Estimated by a model fitted to DFT

Task: estimate the ML-predicted HSE06 result for a complex of a F_N substitution and Sc in place of one B atom in BN (space group F-43m) (remark: shallow levels aren't counted).
Answer: E_C − ε(0/-1) 0.68 eV

Q: What does ML-estimated HSE06 give for an extra N atom between lattice sites directly beside Na on the Ga sublattice in wurtzite GaN (space group P63mc) (remark: shallow levels aren't counted)?
A: The position of the +1/0 level above the VBM is 1.24 eV.

Task: estimate the surrogate HSE06 result for As substituting for O directly beside a single Li interstitial in α-quartz SiO2 (space group P3221).
Answer: equilibrium binding energy at the valence band's top -1.24 eV

Q: What does surrogate HSE06 give for the Mo_Hf-Li_i complex in m-HfO2?
A: The binding energy (positive if they attract) (between neutral defects) is 1.37 eV.

Q: What does ML-HSE06 give for Si substituting for O directly beside Ga occupying one In site in bixbyite In2O3?
A: The pair binding energy for a Fermi level at mid-gap is 1.42 eV.

Q: What does surrogate HSE06 give for the Zr_O-Co_i pair in Hf0.5Zr0.5O2 in hafnia's polar orthorhombic form, with Hf and Zr in alternate (001) planes?
A: The association energy for Zr_O(+4) + Co_i(+1) → Zr_O–Co_i(+5) is 0.13 eV.

Q: What does ML-HSE06 give for a lithium atom at an interstitial site beside titanium replacing a gallium atom in In0.5Ga0.5As, with In and Ga in alternate (001) planes (the real alloy is mostly random)?
A: The binding energy in the neutral charge state is -0.3 eV.

Q: What does ML-HSE06 give for interstitial Hf diffusion in Si3N4 (space group P63/m) (β-phase, charge +4)?
A: The migration barrier is 0.81 eV.

Q: What does ML-HSE06 give for the Si_Be-Co_i complex in wurtzite BeO?
A: The binding energy of the pair in charge state -3 is 2.03 eV.

Q: What does surrogate HSE06 give for one K atom in an interstitial position immediately neighbouring a single Hf atom replacing Ca in CaF2 (space group Fm-3m)?
A: The binding energy (positive if they attract) (Hf_Ca(+1) + K_i(+1) → Hf_Ca–K_i(+2)) is -0.12 eV.

Task: estimate the ML-predicted HSE06 result for Ga-site Ca adjacent to a vanadium interstitial defect in cubic GaAs.
Answer: complex binding energy (Ca_Ga⁻¹ + vanadium_i⁺² → (Ca_Ga–vanadium_i)⁺¹, positive if bound) 0.83 eV

Q: What does surrogate HSE06 give for the O interstitial immediately neighbouring a single Al atom replacing C in diamond (remark: shallow levels aren't counted)?
A: The location of ε(-1/-3) above the valence band edge is 4.68 eV.

Task: estimate the ML-estimated r2SCAN result for the Ni interstitial in the +1 charge state in hexagonal La2O3.
Answer: kinetic barrier to long-range diffusion 0.66 eV

Q: What does ML-HSE06 give for the Al_Si-Bi_Si pair in Si-I?
A: The binding energy associated with Al_Si(-1) + Bi_Si(+1) → Al_Si–Bi_Si(0) is 0.67 eV.

Task: estimate the surrogate HSE06 result for Cl in place of one O atom paired with Cu in place of one Si atom in orthorhombic Si2N2O (remark: shallow levels aren't counted).
Answer: transition level above valence band (-1/-2) 3.14 eV

Task: estimate the ML-estimated r2SCAN result for Mn migration by the interstitial mechanism in AlN (space group P63mc) (wurtzite, charge 0).
Answer: migration enthalpy 1.22 eV

Q: What does ML-r2SCAN give for Te hopping via vacancies in HfSiO4 (space group I41/amd) (zircon-type, on O's site, paired with a vacancy of O, charge +2)?
A: The diffusion barrier is 3.42 eV.

Task: estimate the ML-estimated HSE06 result for the nearest-neighbour configuration of a single S atom replacing O and the Cu_i defect in rutile SnO2.
Answer: binding energy (positive if they attract) (S_O(+4) + Cu_i(+2) → S_O–Cu_i(+6)) -1.98 eV

Q: What does estimated r2SCAN give for H interstitial in NiSi (space group Pnma) (orthorhombic)?
A: The hopping barrier for long-range diffusion is 0.43 eV.

Task: estimate the ML-predicted HSE06 result for substitutional Be on the Ga sublattice beside Ag at a Ga site in β-Ga2O3.
Answer: binding energy (positive if they attract) (Ag_Ga(0) + Be_Ga(-1) → Ag_Ga–Be_Ga(-1)) 0.55 eV

Q: What does ML-HSE06 give for interstitial He diffusion in InP (space group F-43m) (zinc-blende, charge 0)?
A: The migration enthalpy is 0.78 eV.

Q: What does estimated HSE06 give for the F_i defect directly beside a single Mn atom replacing Sc in cubic Sc2O3 (space group Ia-3)?
A: The binding energy (positive if they attract) (Mn_Sc(-1) + F_i(-1) → Mn_Sc–F_i(-2)) is -0.11 eV.

Q: What does ML-predicted HSE06 give for Ge on W's site next to interstitial Be in 2H-WS2 (space group P63/mmc)?
A: The binding energy, neutral complex from neutral partners is 3.36 eV.

Q: What does ML-estimated HSE06 give for a complex of Ga on the Zr site and an extra, interstitial Li atom in monoclinic ZrO2?
A: The binding energy (positive if they attract) (Ga_Zr(+1) + Li_i(+1) → Ga_Zr–Li_i(+2)) is 0.47 eV.

Q: What does ML-estimated HSE06 give for Fe occupying one Al site next to one Zr atom in place of a host Al atom in α-Al2O3 (remark: shallow levels aren't counted)?
A: The ε(-1/-2) referenced to the valence band edge is 7.24 eV.

Q: What does surrogate HSE06 give for the nearest-neighbour pair of Ti substituting for W and B substituting for W in 2H-WSe2 (space group P63/mmc)?
A: The binding energy at E_F = the conduction band's bottom is -1.66 eV.

Task: estimate the ML-predicted HSE06 result for a nearest-neighbor pair of Hf replacing a Ge atom and a Ga atom occupying an O site in alpha-quartz GeO2 (space group P3121).
Answer: neutral-state association energy 0.42 eV

Q: What does ML-estimated HSE06 give for N on Ge's site next to P on Ge's site in SiGe, ordered as zinc blende (the real alloy is random) (remark: shallow levels aren't counted)?
A: The transition level above valence band (+1/0) is 0.3 eV.

Q: What does estimated r2SCAN give for interstitial He diffusion in ZnTe (space group F-43m) (zinc-blende, charge 0)?
A: The long-range migration barrier is 0.67 eV.

Q: What does ML-predicted r2SCAN give for Ge substituting Cd and migrating via a Cd vacancy, q = -2 in zinc-blende CdTe?
A: The migration enthalpy is 1.49 eV.

Task: estimate the ML-predicted HSE06 result for Re in interstitial configuration in charge state +5 in TiO2 (anatase).
Answer: migration barrier 2.19 eV

Task: estimate the ML-HSE06 result for interstitial Mn next to interstitial vanadium (V, which isn't a vacancy) in cubic Y2O3 (space group Ia-3).
Answer: binding energy (positive if they attract) (between neutral defects) 0.66 eV